Output of a DFT surrogate for possibly hypothetical materials

Calculations on ordered Ba0.75Ca0.25S (Cmmm, no. 65) with ML-r²SCAN+rVV10 yield a width of the widest forbidden frequency range between phonon bands of 0 cm-1.
Calculations on AlCa2N (P6_3/mmc, no. 194) with ML-r²SCAN yield a width of the widest forbidden frequency range between phonon bands of 41 cm-1.
With ML-r²SCAN, we obtain for RaSrCaTeO6 (F-43m) a width of the widest forbidden frequency range between phonon bands of 120 cm-1.
Calculations on F2H2LiMgRb (R3, no. 146) with ML-r²SCAN yield a width of the widest forbidden frequency range between phonon bands of 205 cm-1.
With ML-r²SCAN, we obtain for Cr4O3Zr9 (P6_3/mmc, no. 194) a width of the widest forbidden frequency range between phonon bands of 113 cm-1.
With ML-r²SCAN+U, we obtain for FeIn2O6Sn (R3, no. 146) a width of the widest forbidden frequency range between phonon bands of 19 cm-1.
Calculations on RbSbSnTe3 (P2_1/m, no. 11) with ML-r²SCAN yield a width of the widest forbidden frequency range between phonon bands of 5 cm-1.
With ML-r²SCAN, we obtain for LiGe2N3 (I-4) a width of the widest forbidden frequency range between phonon bands of 109 cm-1.
With ML-r²SCAN+rVV10, we obtain for Ag2InScSe4 (I-4, no. 82) a width of the widest forbidden frequency range between phonon bands of 53 cm-1.
With ML-r²SCAN+rVV10, we obtain for HgRa2S3 (Pnma, no. 62) a width of the widest forbidden frequency range between phonon bands of 19 cm-1.
With ML-r²SCAN, we obtain for Ba4TlLaO8 (Cmmm) a width of the widest forbidden frequency range between phonon bands of 18 cm-1.
Calculations on Mg4O10TeZnZr (C222, no. 21) with ML-r²SCAN yield a width of the widest forbidden frequency range between phonon bands of 14 cm-1.
With ML-r²SCAN+rVV10, we obtain for Te2YZn (Fmm2, no. 42) a width of the widest forbidden frequency range between phonon bands of 6 cm-1.
Calculations on AsBaFMg (P4/nmm, no. 129) with ML-r²SCAN yield a width of the widest forbidden frequency range between phonon bands of 6 cm-1.
With ML-r²SCAN, we obtain for As3IrO9 (P-1, no. 2) a width of the widest forbidden frequency range between phonon bands of 105 cm-1.
Calculations on Ba4NdCo3O12 (R-3m) with ML-r²SCAN+U yield a width of the widest forbidden frequency range between phonon bands of 49 cm-1.
Calculations on BiGaSe (P2_1/m, no. 11) with ML-r²SCAN+rVV10 yield a width of the widest forbidden frequency range between phonon bands of 22 cm-1.
Calculations on CaO8P2V (C2/m, no. 12) with ML-r²SCAN+U yield a width of the widest forbidden frequency range between phonon bands of 194 cm-1.
With ML-r²SCAN+rVV10, we obtain for Ag2GaScSe4 (I-4, no. 82) a width of the widest forbidden frequency range between phonon bands of 43 cm-1.
Calculations on ordered Zr0.5Ti0.5VWC3 (Immm, no. 71) with ML-r²SCAN yield a width of the widest forbidden frequency range between phonon bands of 139 cm-1.
With ML-r²SCAN+rVV10, we obtain for Ge5S5Te6Tl6 (P-1, no. 2) a width of the widest forbidden frequency range between phonon bands of 66 cm-1.
Calculations on Ca6Ga3Mg2Pt (Cm, no. 8) with ML-r²SCAN yield a width of the widest forbidden frequency range between phonon bands of 7 cm-1.
Calculations on CdI6K4 (R-3c, no. 167) with ML-r²SCAN+rVV10 yield a width of the widest forbidden frequency range between phonon bands of 0 cm-1.
Calculations on Cd3Cs2S4 (Fmmm, no. 69) with ML-r²SCAN+rVV10 yield a width of the widest forbidden frequency range between phonon bands of 32 cm-1.